# Surrogate-model predictions for real and hypothetical materials (not calculations)

Ga3HoN4 (#215), point defect N_{Ho}; ML-r2SCAN with HSE06 band edges (remark: further charges may be stable; 4f levels left out); E(−/0) - E_VBM 2.2 eV
Ag2BeSe4Sn (#82), point defect Ru_{Be}; ML-r2SCAN+rVV10 with HSE06 band edges (remark: further charges may be stable); E(−/0) - E_VBM 1.4 eV
K2Mn3S4 (P2/c), K vacancy; ML-DD-RSH-CAM (remark: further charges may be stable); E(−/0) - E_VBM 0.9 eV
Sr2BiV3O11 (P-1), Mn on V's site; ML-hybrid DFT (HSE06) (remark: further charges may be stable); E(−/0) - E_VBM 2.4 eV
La3S6Y (#148), point defect N_{S}; ML-hybrid DFT (HSE06) (remark: further charges may be stable); E(−/0) - E_VBM 0.9 eV
P6S18Zn4 (#12), point defect v_{P}; ML-hybrid DFT (HSE06) (remark: further charges may be stable); E(−/0) - E_VBM 1.7 eV
Li7Gd3Y4Fe2S16 (P-1), Li on S's site; ML-hybrid DFT (HSE06) (remark: further charges may be stable); E(−/0) - E_VBM 2.3 eV
Mg2SeTe (#8), point defect Pm_{Mg}; ML-hybrid DFT (HSE06) (remark: further charges may be stable; 4f levels left out); E(−/0) - E_VBM 2.9 eV
Be2SnGeAs4 (I-4), Al on Ge's site; ML-r2SCAN with HSE06 band edges (remark: further charges may be stable); E(−/0) - E_VBM 0.0 eV
CrMg2S8V3 (#164), point defect P_{S}; ML-DD-RSH-CAM (remark: further charges may be stable); E(−/0) - E_VBM 1.1 eV
BiO6Sr2Ta (#60), point defect O_{i}; ML-hybrid DFT (HSE06) (remark: further charges may be stable); E(−/0) - E_VBM 1.3 eV
Ag2CdGeSSe3 (#8), point defect v_{S}; ML-r2SCAN+rVV10 with HSE06 band edges (remark: further charges may be stable); E(−/0) - E_VBM 0.9 eV
AsBaFZn (#129), point defect K_{Ba}; ML-hybrid DFT (HSE06) (remark: further charges may be stable); E(−/0) - E_VBM 0.0 eV
HfOS (#198), point defect Dy_{Hf}; ML-hybrid DFT (HSE06) (remark: further charges may be stable; 4f levels left out); E(−/0) - E_VBM 0.2 eV
BiS2SbSe (#62), point defect v_{Sb}; ML-r2SCAN+rVV10 with HSE06 band edges (remark: further charges may be stable); E(−/0) - E_VBM 0.6 eV
Cd2P4SiSn (#82), point defect N_{P}; ML-DD-RSH-CAM (remark: further charges may be stable); E(−/0) - E_VBM 1.7 eV
N3Ni2Ta (#36), point defect Ta_{Ni}; ML-hybrid DFT (HSE06) (remark: further charges may be stable); E(−/0) - E_VBM 2.1 eV
MnP4 (#2), point defect H_{i}; ML-r2SCAN with HSE06 band edges (remark: further charges may be stable); E(−/0) - E_VBM 1.4 eV
Ge2IrRhZr2 (#6), point defect S_{Ge}; ML-r2SCAN with HSE06 band edges (remark: further charges may be stable); E(−/0) - E_VBM 1.6 eV
tetragonal O4TiZn2, point defect N_{O}; ML-hybrid DFT (HSE06) (remark: further charges may be stable); E(−/0) - E_VBM 1.5 eV
As3In4P (#25), point defect Mg_{In}; ML-r2SCAN+rVV10 with HSE06 band edges (remark: further charges may be stable); E(−/0) - E_VBM 0.0 eV
K3Si3SnGe3P10 (P4/mmm), Ca on P's site; ML-r2SCAN with HSE06 band edges (remark: further charges may be stable); E(−/0) - E_VBM 0.5 eV
BiNaSe2 (#227), point defect In_{Bi}; ML-r2SCAN+rVV10 with HSE06 band edges (remark: further charges may be stable); E(−/0) - E_VBM 1.6 eV
GeO2 (P42/mnm), Ga on Ge's site; ML-PBE0 (remark: further charges may be stable); E(−/0) - E_VBM 0.7 eV